Neural-network predictions for materials that may not exist:

ML-r2SCAN+rVV10 run on amorphous Fe68Nb22Lu10 oxide (remark: a learned potential made the glass) finished: E-modulus = 94 GPa
ML-HSE run on Ta₂SnO₆ (100) surface in C2/c, from the bulk band edges finished: ionization energy = 5.52 eV
ML-r²SCAN run on amorphous As₄₂Sb₂₁Se₃₇ (remark: a learned potential made the glass) finished: total dielectric constant (electronic + ionic) = 19.4
ML-r2SCAN+rVV10 run on TlHCl₂ (0001) surface in P6₃/mmc finished: surface energy per unit area = 0.16 J m⁻²